Throughout this document, values are a machine-learned model's estimates of what the named functional would produce, not calculations or measurements. Some random noise has been added.

The short answer is that the ML-estimated r²SCAN segregation energy per dopant atom for the NiGe/Si(110) interface with Be occupying one Si site (remark: an idealized interface) is about -1.65 eV.
The ML-estimated r²SCAN data give the interfacial dopant segregation energy for interstitial Zr in the interfacial region of CoSi/SiGe(001) (remark: an idealized interface) as about -2.8 eV.
With ML-estimated HSE, the binding energy of the complex (energy released on pairing) for neutral pair from neutral constituents for a Ti interstitial defect next to Sb on the O site (Tiᵢ–Sb_{O}) in wurtzite zinc oxide (P6₃mc) is 2.11 eV.
Within the ML-estimated HSE approximation, the incremental interstitial binding energy for an extra Sc atom between lattice sites trapped by a dopant-vacancy complex of composition Be4V in silicon-I (remark: all defects neutral) takes the value 2.83 eV.
In the case of one F atom in an interstitial position attached to a monovacancy with four S substituted in its first shell in Si, the incremental binding energy (separate cluster and interstitial minus the combined complex, all neutral) from ML-estimated HSE is 1.95 eV.
